tetragonal CaAgBF₆ (P4₂nm) by ML-r2SCAN => electron DOS effective mass 0.67 m0
triclinic Sn₈SeS₃O₄ (P1) by ML-r²SCAN+rVV10 => electron DOS effective mass 1.00 m0
hexagonal magnesium fluoride (MgF₂) (P6̄m2) by ML-r2SCAN => electron DOS effective mass 0.55 m0
monoclinic Se₁₅H₁₄Bi₂O₃ (C2/c) by ML-r²SCAN+rVV10 => electron DOS effective mass 1.86 m0
monoclinic NaURuO₅ (C2/c) by ML-r²SCAN+U => electron DOS effective mass 5.5 m0
triclinic N₁₃H₁₅ClMoO₃ (P1̄) by ML-r²SCAN+rVV10 => electron DOS effective mass 12.4 m0
ZnIn2SiP4 (Pc) by ML-r²SCAN+rVV10 => electron DOS effective mass 0.40 m0
monoclinic nickel metavanadate (NiV₂O₆) (C2/m) by ML-r2SCAN => electron DOS effective mass 7.9 m0
trigonal BaRaBiH (P3m1) by ML-r²SCAN+rVV10 => electron DOS effective mass 0.87 m0
LaCo4O8 (C2/m) by ML-r²SCAN+U => electron DOS effective mass 8.9 m0
Ra4As2O (I4/mmm) by ML-r2SCAN => electron DOS effective mass 0.232 m0
tetragonal MgGaTiO₄ (P4₁22) by ML-r²SCAN+U => electron DOS effective mass 4.8 m0
Sr2BaRuO6 (P21/c) by ML-r2SCAN => electron DOS effective mass 5.9 m0
GaTaMoO6 (P42nm) by ML-r²SCAN+U => electron DOS effective mass 9.1 m0
trigonal CrB₄Rh₃F₂₄ (P3̄) by ML-r²SCAN+rVV10 => electron DOS effective mass 16.0 m0
NaLi5F6 (C2/m) by ML-r2SCAN => electron DOS effective mass 0.69 m0
tetragonal Na₃AuF₆ (P4/ncc) by ML-r2SCAN => electron DOS effective mass 9.7 m0
triclinic Ba₁₁Sr₂Si₂Mo₃N₁₄ (P1̄) by ML-r2SCAN => electron DOS effective mass 2.9 m0
Sr2H3Br (P-3m1) by ML-r2SCAN => electron DOS effective mass 1.22 m0
rhombohedral Bi₂Se₂S (R3m) by ML-r²SCAN+rVV10 => electron DOS effective mass 0.27 m0
rhombohedral Ca₅Zr₂Co₂O₁₂ (R3) by ML-r2SCAN => electron DOS effective mass 7.8 m0
monoclinic RbLiP₂O₆ (C2/c) by ML-r2SCAN => electron DOS effective mass 0.54 m0
Na3POSe3 (P4bm) by ML-r2SCAN => electron DOS effective mass 0.55 m0
triclinic RaGa₁₂AgSb₄P₉ (P1̄) by ML-r²SCAN+rVV10 => electron DOS effective mass 0.44 m0